Compound, Space group, Method, Enthalpy of formation [eV/atom]
AlGa₁₀Sc₄Zn, R32, ML-DFT (PBEsol), -0.5
CsRu₂S₂, I4/mmm, ML-DFT (r2SCAN), -0.7